Q: What does ML-hybrid DFT (HSE06) give for a-GaTeSe (atomic ratio Ga:Te:Se = 10:41:49) (remark: a learned potential made the glass)?
A: The predicted E_gap (excl. tail states) is 1.43 eV.

Task: estimate the ML-DFT (r2SCAN) result for amorphous Ni48B41Co11 (remark: a learned potential made the glass).
Answer: energy of formation -0.12 eV atom⁻¹

Q: What does ML-hybrid DFT (HSE06) give for the (118) surface of Cs2RbHg2F7 (I4/mmm) (from the bulk band edges)?
A: The ionization energy is 6.29 eV.

Task: estimate the ML-DFT (r2SCAN) result for Ag3Ge4SbTe4Se3 (Pnma).
Answer: effective hole mass 0.44 m_0

Task: estimate the ML-r2SCAN+rVV10 with HSE06 band edges result for Al(111) on top of Al2SiO5(101).
Answer: E_c − E_F at the interface 2.25 eV

Q: What does ML-r2SCAN+rVV10 give for Fd-3m LiZn(100) deposited on C2/m Ni3Sn4(001) (remark: this method failed a lab check)?
A: The work of interfacial separation is 1.95 J/m^2.

Task: estimate the ML-r2SCAN+rVV10 result for Fm-3m SrF2(111) on Fm-3m Co2MnAl(111), fit 2 (remark: this method failed a lab check).
Answer: work of interfacial separation 0.96 J/m^2

Q: What does ML-DFT (r2SCAN) give for RhScF6 (P2_12_12_1) (remark: without LO-TO splitting)?
A: The highest optical phonon frequency at Γ is 642 cm⁻¹.